Estimated by a model fitted to DFT

w-AlN, Li-P pair (Li<sub>i</sub>–P<sub>N</sub>)
functional: ML-HSE06
remark: shallow levels aren't counted
(2+/3+) defect level above the top of the valence band: 0.13 eV

C (space group #227), P-I pair (P<sub>C</sub>–I<sub>C</sub>)
functional: ML-HSE06
complex binding energy (neutral defects, > 0 is attractive): 1.85 eV

monoclinic HfO2 (space group P21/c), N on O's site next to N on O's site
functional: ML-predicted HSE06
remark: shallow levels aren't counted
(2+/3+) defect level below the bottom of the conduction band: 3.66 eV

CSi (space group #186), Zn–vacancy pair moving on the C sublattice, 4H, q = -1
functional: ML-r2SCAN
migration barrier: 4.09 eV

zinc-blende GaAs (space group F-43m), Li on Ga's site next to Se on As's site
functional: ML-predicted HSE06
complex binding energy (neutral defects, > 0 is attractive): 2.12 eV

GaInO<sub>4</sub>Zn (space group #10), O-Na pair (O<sub>i</sub>–Na<sub>i</sub>), long-range-ordered alloy
functional: ML-estimated HSE06
complex binding energy (Fermi level in the middle of the gap, > 0 is attractive): 0.17 eV

c-BN, Cu-Cl pair (Cu<sub>i</sub>–Cl<sub>N</sub>)
functional: surrogate HSE06
remark: shallow levels aren't counted
(+/3+) defect level above the top of the valence band: 2.92 eV

wurtzite GaN (space group #186), Ni-Ca pair (Ni<sub>i</sub>–Ca<sub>Ga</sub>)
functional: estimated HSE06
remark: shallow levels aren't counted
(0/+) defect level above the top of the valence band: 1.48 eV